ML estimates for possibly hypothetical materials:

| Crystal | Symmetry | Case | Method | Remark | Result |
|---|---|---|---|---|---|
| Si2SeS3 | C2/m, no. 12 | S interstitial, at the chemical potential limit most favorable to the defect | ML-r²SCAN+rVV10 with HSE06 band edges | further charges may be stable | formation energy (EF = Eg/2) 1.1 eV |
| BeBrF10 | P21/c | - | ML-r²SCAN+rVV10 | - | hole eff. mass 23 m_0 |
| Ag6Pd2Sn | P-1 | - | ML-r²SCAN | - | plasma energy 6.0 eV |
| indium tungsten oxide In2WO | Cmmm, no. 65 | (331) face | ML-r²SCAN+rVV10 | - | surface energy 0.8 J m⁻² |
| barium yttrium oxide Ba3Y2O6 | I4/mmm, no. 139 | interstitial Se atom | an ML model of the study of a defect (r²SCAN, against HSE06's band edges) | further charges may be stable | defect formation energy at mid-gap under the most favorable growth conditions 2.7 eV |
| Y15Si4Sn2Se3 | I4mm, no. 107 | - | ML-r²SCAN | - | ΔHf -1.0 eV/atom |
| intermetallic IrInZn6 | Pmm2, no. 25 | - | ML-r²SCAN | - | shear modulus 44 GPa |
| TiNbRu2Pt2 | P4/mnc | - | ML-r²SCAN | - | shear modulus 121 GPa |
| intermetallic VMoCr2 | Fm-3m, no. 225 | - | ML-r²SCAN | - | predicted band gap 0.0 eV |
| TiN(001)/S-ended Ti2SC(0001) interface | - | - | ML-r²SCAN+rVV10 | this method failed a lab check | work of separation W_sep 1.6 J m⁻² |
| Hf34S60Te6 glass | - | - | ML-r²SCAN with HSE06's shift | a learned potential made the glass; this method failed a lab check | predicted Eg (Tauc) 2.5 eV |
| P4/mmm CoPt(001) on P-3m1 CaMg2N2(10-11) | - | - | ML-r²SCAN+rVV10 | this method failed a lab check | work of separation W_sep 1.5 J m⁻² |